Read every value below as a machine-learned estimate of what the stated method would give, not as a calculation or measurement. Some random noise has been added.

For a system consisting of W occupying one Ge site directly beside Nb on the Ge sublattice in SiGe, ordered as zinc blende (the real alloy is random), the surrogate HSE06 pair binding energy (energy of the isolated neutral defects minus that of the neutral pair) is 1.83 eV.
For a defect pair in monolayer WS2 with one Nb atom in place of a host W atom next to C substituting for S, we find the surrogate HSE06 defect-pair binding energy (all species neutral, positive for attraction) to be 0.8 eV.
If you need the relaxed work of adhesion for an overlayer of Cu(111) on Ta-ended Ta2N(0001) (ε-Fe2N structure) with Mn impurities at 5.5e14 cm⁻² at the buried interface (remark: this method has passed no lab check, and failed one on pairs that react), surrogate r2SCAN+rVV10 gives about 3.63 J/m2.
Within surrogate HSE06, the pair binding energy for a defect pair in MoS2 (P63/mmc) with the Mo monovacancy next to S at an interstitial site (remark: all defects neutral) comes to 3.1 eV.
For AgMg(110) on wurtzite-type GaN(10-10) with Cl at a dose of 2.0e14 cm^-2 trapped beneath the film (remark: not checked against measurements), the surrogate r2SCAN interfacial work of separation is about 0.98 J/m².
The surrogate r2SCAN number for the work of adhesion (energy per area to part the interface into relaxed surfaces, leaving the impurity where the energy is lower) of B-ended NbB2(0001) (aluminium diboride structure) coated with Cd(0001), with H impurities at 8.6e14 cm⁻² at the boundary (remark: not checked against measurements) is 0.1 J/m².
For a system consisting of the Rh(001)/zircon-type ScPO4(100) boundary decorated with S at an areal density of 5.3 nm^-2 (remark: not checked against measurements), the surrogate r2SCAN work of separation (relaxed separated slabs minus the joined interface, per unit area, with the impurity on its preferred side) is 0.1 J/m².
Question: For the Ta(110)-on-Ti2N(111) (anti-rutile structure) interface carrying Cr at an areal density of 7.8 nm^-2 (remark: not checked against measurements), what is the relaxed work of separation (impurity left on the energetically preferred surface) in surrogate r2SCAN? Answer: 2.92 J/m².
For a system consisting of one Cu atom in an interstitial position bound to a vacancy whose nearest neighbours include three S in silicon (remark: all defects neutral), the surrogate HSE06 stepwise interstitial binding energy is 1.9 eV.
Applied to Te occupying one Si site immediately neighbouring Pt at an interstitial site in silicon, surrogate HSE06 gives the binding energy (separated minus paired, all defects neutral) as 0.40 eV.
The surrogate HSE06 prediction for the neutral-state binding energy of one Nb atom in place of a host Sc atom paired with the Mg_Sc substitutional defect at nearest-neighbour distance in Sc2O3 is about 5.3 eV.
For substitutional Se at the Si(110) face beneath a layer of Nb (remark: an idealized interface), the surrogate r2SCAN segregation energy (minimum dopant energy over interface sites minus its energy within the semiconductor) is about -2.18 eV.
Estimated pairwise binding energy for Ta at a site normally held by Al adjacent to interstitial Nb in α-Al2O3 (remark: all defects neutral) (surrogate HSE06): 2.1 eV.
